A fitted model's guesses for possibly hypothetical materials (not simulated directly):

YB2 on top of ZnO(10-10) was studied in ML-r2SCAN with HSE06 band edges (remark: this method failed a lab check), where its electron barrier height equals -0.2 eV. Within ML-r2SCAN with HSE06 band edges, ScPt3 on top of InAs(001) (remark: this method failed a lab check) is found to have an electron barrier height of -0.4 eV. Within ML-r2SCAN with HSE06 band edges, RuAl on top of GaN(0001) (remark: this method failed a lab check) is found to have an electron barrier height of 1.3 eV. LaTe on top of diamond(110) was studied in ML-r2SCAN with HSE06 band edges (remark: this method failed a lab check), where its electron barrier height equals 3.9 eV. Within ML-r2SCAN with HSE06 band edges, NbB on CdTe(001) (remark: this method failed a lab check) is found to have an electron barrier height of 0.5 eV. TaMoN on top of Si(111) was studied in ML-r2SCAN with HSE06 band edges (remark: this method failed a lab check), where its electron barrier height equals 0.5 eV. Within ML-r2SCAN with HSE06 band edges, TaPt3 on top of Si(110), with Y segregation (remark: this method failed a lab check) is found to have an electron barrier height of 0.6 eV. Within ML-r2SCAN with HSE06 band edges, HfGa2 on diamond(111) (remark: this method failed a lab check) is found to have an electron barrier height of 4.0 eV.